Output of a DFT surrogate

## PbHfO3–PbZrO3 heterointerface, pseudomorphic on BaSnO3(001)
an ML model of a dielectric-dependent hybrid+SOC results
remark: this method failed a lab check
Ev(PbHfO3) - Ev(PbZrO3): 0.00 eV

## SrHfO3–BaTiO3 heterointerface, pseudomorphic on SrTiO3(001)
an ML model of a dielectric-dependent hybrid+SOC results
remark: this method failed a lab check
Ev(SrHfO3) - Ev(BaTiO3): -0.79 eV